# Neural-network predictions (not simulated directly)

Within ML-r²SCAN, a neutral O-site vacancy (V_O) in La₄B₃O₁₀ (I4/mmm) (oxygen chemical potential at its upper limit) is found to have a formation energy of 5.79 eV. A neutral O-site vacancy (V_O) in Na₂Ra₂BaHgAs₂O₂ (P3̄m1) (oxygen chemical potential at its upper limit) was studied in ML-r²SCAN, where its formation energy equals 4.98 eV. Within ML-r²SCAN+U, a neutral As-site vacancy (V_As) in LiH₃As₂O₇ (P1̄) (arsenic chemical potential at its upper limit) is found to have a formation energy of 7.21 eV. A neutral B-site vacancy (V_B) in HfTaWB₂ (P4₂/mnm) (boron chemical potential at its upper limit) was studied in ML-r²SCAN, where its formation energy equals 3.29 eV. Within ML-r²SCAN, a neutral Se vacancy in CdMo3Se4 (P-1) (Se-rich) is found to have a formation energy of 2.78 eV. A neutral Fe-site vacancy (V_Fe) in CsCl-type iron monosilicide (iron chemical potential at its upper limit) was studied in ML-r²SCAN, where its formation energy equals 0.62 eV. A neutral Sn vacancy in La6Y2In2Ga3Sn6 (P-4m2) (Sn-rich) was studied in ML-GGA-PBEsol, where its formation energy equals 1.94 eV. Within ML-r²SCAN+rVV10, a neutral Mg-site vacancy (V_Mg) in ordered Mg₀.₂₅Cd₀.₇₅S (P4̄3m) (magnesium chemical potential at its upper limit) is found to have a formation energy of 6.33 eV. Within ML-r²SCAN, a neutral Sn-site vacancy (V_Sn) in CCdTS (Pbcm) (tin chemical potential at its upper limit) is found to have a formation energy of 3.32 eV. A neutral N-site vacancy (V_N) in Ge₁₅C₁₂N₄ (P6̄) (nitrogen chemical potential at its upper limit) was studied in ML-r²SCAN, where its formation energy equals 3.12 eV. Within ML-r²SCAN, a neutral O vacancy in P2TeO6 (P21/c) (O-rich) is found to have a formation energy of 3.37 eV. Within ML-r²SCAN, a neutral C-site vacancy (v_C) in V₄CrC₄ (I4/m) (carbon chemical potential at its upper limit) is found to have a formation energy of 1.15 eV.